Surrogate-model predictions

## zinc-blende gallium phosphide [No. 216], N$_{P}$–Cd$_{Ga}$ center
ML-HSE results
E$_{bind}$ (energy released on pairing) for Cd$_{Ga}$′ + N$_{P}^{×}$ -> (Cd$_{Ga}$-N$_{P}$)′: 0.41 eV

## argutite (germanium dioxide), H$_{i}$–H$_{i}$ center
ML-predicted HSE results
E$_{bind}$ (energy released on pairing) for H$_{i}^{•}$ + H$_{i}^{•}$ -> (H$_{i}$-H$_{i}$)$^{••}$: -0.22 eV

## m-zirconia, Ta$_{Zr}$–S$_{O}$ center
surrogate HSE results
E$_{bind}$ (energy released on pairing) for S$_{O}^{••}$ + Ta$_{Zr}^{•}$ -> (S$_{O}$-Ta$_{Zr}$)$^{•••}$: -0.34 eV

## quartz (silica) [No. 154], N$_{O}$–Ba$_{Si}$ center
ML-estimated HSE results
E$_{bind}$ (energy released on pairing) for Ba$_{Si}^{•}$ + N$_{O}^{×}$ -> (Ba$_{Si}$-N$_{O}$)$^{•}$: 3.37 eV

## IGZO [No. 10], Hf$_{Zn}$–Fe$_{Zn}$ center, alloy in an ordered configuration
ML-HSE results
E$_{bind}$ (energy released on pairing) for Fermi level at the conduction band minimum: 0.22 eV

## cubic scandium oxide [No. 206], Mn$_{i}$–V$_{O}$ center
ML-predicted HSE results
E$_{bind}$ (energy released on pairing) for V$_{O}^{••}$ + Mn$_{i}^{••••}$ -> (V$_{O}$-Mn$_{i}$)$^{••••••}$: -1.7 eV

## romarchite (tin monoxide), Ta$_{Sn}$–Ag$_{Sn}$ center
ML-estimated HSE results
E$_{bind}$ (energy released on pairing) for Ag$_{Sn}$′ + Ta$_{Sn}^{•}$ -> (Ag$_{Sn}$-Ta$_{Sn}$)$^{×}$: 0.35 eV

## wurtzite aluminum nitride [No. 186], Zn$_{Al}$–C$_{Al}$ center
ML-HSE results
E$_{bind}$ (energy released on pairing) for C$_{Al}$′′′ + Zn$_{Al}$′ -> (C$_{Al}$-Zn$_{Al}$)′′′′: -0.96 eV

## 2H-molybdenum disulfide, N$_{i}$–C$_{S}$ center
surrogate HSE results
E$_{bind}$ (energy released on pairing) for neutral pair from neutral constituents: 2.19 eV

## 4H-SiC [P63mc], Al on C's site next to Pt on Si's site
ML-predicted HSE results
E$_{bind}$ (energy released on pairing) for neutral pair from neutral constituents: 1.69 eV

## HfO2 [Pca21], Na on Hf's site next to interstitial O
ML-estimated HSE results
E$_{bind}$ (energy released on pairing) for Na$_{Hf}$′′′ + O$_{i}^{×}$ -> (Na$_{Hf}$-O$_{i}$)′′′: 0.78 eV

## zinc-blende ZnS [No. 216], Mg$_{Zn}$–F$_{S}$ center
ML-predicted HSE results
E$_{bind}$ (energy released on pairing) for F$_{S}$′ + Mg$_{Zn}^{×}$ -> (F$_{S}$-Mg$_{Zn}$)′: 0.57 eV

## wurtzite beryllium oxide, Ni$_{i}$–S$_{O}$ center
ML-estimated HSE results
E$_{bind}$ (energy released on pairing) for neutral pair from neutral constituents: 0.65 eV

## C [Fd-3m], In on C's site next to Pd on C's site
estimated HSE results
E$_{bind}$ (energy released on pairing) for In$_{C}$′ + Pd$_{C}$′ -> (In$_{C}$-Pd$_{C}$)′′: 0.22 eV

## wurtzite gallium nitride [No. 186], C$_{i}$–Nb$_{Ga}$ center
ML-predicted HSE results
E$_{bind}$ (energy released on pairing) for Nb$_{Ga}^{••}$ + C$_{i}^{•}$ -> (Nb$_{Ga}$-C$_{i}$)$^{•••}$: -0.76 eV

## silicon-I, C$_{i}$–Co$_{Si}$ center
surrogate HSE results
E$_{bind}$ (energy released on pairing) for Fermi level at the conduction band minimum: 1.34 eV

## ZB indium phosphide, Be$_{i}$–Re$_{In}$ center
ML-predicted HSE results
E$_{bind}$ (energy released on pairing) for Re$_{In}^{×}$ + Be$_{i}^{••}$ + e⁻ -> (Re$_{In}$-Be$_{i}$)$^{•}$: 0.59 eV

## bixbyite indium oxide [No. 206], Be$_{In}$–Al$_{In}$ center
ML-predicted HSE results
E$_{bind}$ (energy released on pairing) for neutral pair from neutral constituents: 0.15 eV

## beta-gallium oxide, Na$_{i}$–V$_{Ga}$ center
ML-HSE results
E$_{bind}$ (energy released on pairing) for V$_{Ga}$′′′ + Na$_{i}^{•}$ -> (V$_{Ga}$-Na$_{i}$)′′: 2.72 eV

## HfSiO4 [I41/amd], Al on Si's site next to Mg on Si's site
surrogate HSE results
E$_{bind}$ (energy released on pairing) for Al$_{Si}$′ + Mg$_{Si}^{•}$ -> (Al$_{Si}$-Mg$_{Si}$)$^{×}$: 0.78 eV

## cubic gallium arsenide, Sr$_{Ga}$–In$_{Ga}$ center
estimated HSE results
E$_{bind}$ (energy released on pairing) for In$_{Ga}^{×}$ + Sr$_{Ga}$′ -> (In$_{Ga}$-Sr$_{Ga}$)′: -0.03 eV

## cubic boron arsenide, Hf$_{B}$–Cl$_{As}$ center
surrogate HSE results
E$_{bind}$ (energy released on pairing) for Fermi level at the conduction band minimum: 1.3 eV

## 2H-tungsten diselenide, Ti$_{W}$–Hf$_{W}$ center
surrogate HSE results
E$_{bind}$ (energy released on pairing) for neutral pair from neutral constituents: 0.2 eV

## hexagonal boron nitride, Li$_{B}$–C$_{N}$ center
estimated HSE results
E$_{bind}$ (energy released on pairing) for C$_{N}^{×}$ + Li$_{B}^{×}$ -> (C$_{N}$-Li$_{B}$)$^{×}$: 1.37 eV